Values estimated by a neural network for possibly hypothetical materials

With ML-DFT-r2SCAN, we obtain for a dilute solid solution of gallium in Pd an impurity solution energy relative to its pure element of -2.02 eV.
Calculations on Al3C2 in Cmcm with ML-DFT-r2SCAN yield a bulk elastic modulus of 164 GPa.
Calculations on glassy Ti–Ta–Si (63 at.% Ti, 21 at.% Ta and 16 at.% Si) with ML-DFT-r2SCAN (remark: a learned potential made the glass) yield a formation energy per atom (E_form) of -0.16 eV/atom.
With ML-r2SCAN+rVV10, we obtain for a Pm3̄m SrMnO₃(110)/F4̄3m CdTe(110) stack (remark: this method failed a lab check) an interfacial work of separation of 0.69 J/m^2.
With ML-DFT-r2SCAN, we obtain for the (01-12) surface of AlCN2 in R-3m a VBM depth below vacuum of 5.55 eV.
With ML-r2SCAN+rVV10, we obtain for Mg₂SeTe in Pna2₁ a G-modulus of 14.5 GPa.
Calculations on Ca2Ta2S7 in Fd-3m with ML-DFT-HSE06 yield a high-frequency dielectric constant of 9.9.
Calculations on ML SnS₂ on a Ni(100) electrode with ML-r2SCAN+rVV10 with HSE06 band edges (remark: this method failed a lab check) yield an Ec − EF at the interface of 0.65 eV.
Calculations on Te₂Tl₃ in Pnna with ML-DFT-HSE06 yield an estimated VBM–CBM gap of 0.00 eV.
With ML-r2SCAN on a learned potential's paths, we obtain for Mo migration by the interstitial mechanism in BaNb2MoO6 in Cmcm (charge: 2, path: the easiest) a migration energy of 1.27 eV.
Calculations on HfO₁₀Pb₂Sr₆ in C2/m with ML-DFT-r2SCAN (remark: without LO-TO splitting) yield a highest Γ-point phonon frequency of 577 cm-1.
Calculations on CaFe₂Na₃O₁₂P₃ in C2/c with ML-r2SCAN+U yield a G-modulus of 40.0 GPa.